# Neural-network predictions for materials that may not exist

Formula  Symmetry  Case  Theory  Remark  (0/-) defect level below the bottom of the conduction band [eV]
Er₂HfSe₅  Pnma  substitutional N impurity at the Se site (N_Se)  ML-r²SCAN with HSE06 band edges  further charges may be stable; 4f levels left out  1.49